Source of all values: a machine-learned model estimating the named method's output, not calculations or measurements. Some random noise has been added.

The value we adopt for the ML-estimated r2SCAN separation energy per unit area (after relaxation, impurity kept on the side that minimizes the energy) of an overlayer of strontium(001) on zirconium nitride (110) (rock salt structure) with 8.3 Si atoms per square nanometre at the buried interface (remark: not checked against measurements) is 1.87 J/m^2.
We report the ML-estimated r2SCAN separation energy per unit area (after relaxation, impurity kept on the side that minimizes the energy) for lithium(110)/Nb-terminated niobium diboride (0001) (aluminium diboride structure) with 4.8e14 F atoms per square centimetre between film and substrate (remark: not checked against measurements) as 1.39 J/m^2.
In ML-estimated r²SCAN+rVV10, the relaxed adhesion energy (work per area to split the interface, minimized over which surface keeps the impurity) associated with rhenium(0001) on titanium carbide (110) (rock salt structure) with a sheet density of 5.3e14 S atoms per cm² trapped beneath the film (remark: this method has passed no lab check, and failed one on pairs that react) is about 2.3 J/m^2.
ML-estimated r2SCAN | the cobalt aluminide (110)/WSi-terminated pentatungsten trisilicide (110) (W5Si3 structure) stack with a sheet density of 1.2e15 F atoms per cm² between the layers (remark: not checked against measurements) | separation energy per unit area (after relaxation, impurity kept on the side that minimizes the energy) | 0.7 J/m^2
Result for an interface holding B at 5.6 atoms per nm² between iridium(111) and ceria(111) (fluorite structure) (remark: not checked against measurements), ML-estimated r2SCAN level, separation energy per unit area (after relaxation, impurity kept on the side that minimizes the energy): 2.4 J/m^2.
Entry for TiO2-terminated strontium titanate (001) (cubic perovskite structure) covered first with a sheet density of 4.0e14 N atoms per cm² and then with titanium nitride (001) (remark: not checked against measurements): ML-estimated r2SCAN relaxed film-substrate work of separation = 0.7 J/m^2.
ML-estimated r2SCAN predicts the interfacial work of separation (both surfaces relaxed, impurity retained by the one that binds it more strongly) for silver(111) in contact with osmium diboride (210) (ruthenium diboride structure) across an interface containing a sheet density of 1.0e15 P atoms per cm² (remark: not checked against measurements) to be 0.8 J/m^2.
